Machine-learning estimates, not calculations

Compound; Method; Remark; Result
V₅Si₃(100) [I4/mcm]/TaSe₃(101̄) [P2₁/m] stack; ML-r2SCAN+rVV10; -; work of interfacial separation 2.41 J/m^2
P6/mmm LaCu2(0001) on I4/mmm Bi2O2Se(103); ML-r2SCAN+rVV10; this method failed a lab check: work of separation; work of interfacial separation 2.68 J/m^2
anti-CdI2-structured Nb₂C(0001) covered by Sr(111); ML-r2SCAN+rVV10; this method has passed no lab check, and failed one on pairs that react; work of separation (WoS) 2 J/m^2
YAg(110) [Pm3̄m]/FeRh(111) [Pm3̄m] stack; ML-r2SCAN+rVV10; -; work of interfacial separation 3.23 J/m^2
HfZrO₄(001) [P2₁] [ferroelectric hafnia (100)]/BP(100) [F4̄3m] stack; ML-r2SCAN+rVV10; -; work of interfacial separation 2.12 J/m^2
Pt3Sn(111) on ZrO2(001) (tetragonal zirconia structure); ML-r2SCAN+rVV10; this method failed a lab check: a work of adhesion's change between two substrates; work of separation (WoS) 0.9 J/m^2
MnPt(001) [P4/mmm]/ZnS(100) [F4̄3m] stack; ML-r2SCAN+rVV10; this method failed a lab check: work of separation; work of interfacial separation 1.95 J/m^2
NbRh₃(100) [Pm3̄m]/Cu₃Au(110) [Pm3̄m] stack; ML-r2SCAN+rVV10; -; work of interfacial separation 4.1 J/m^2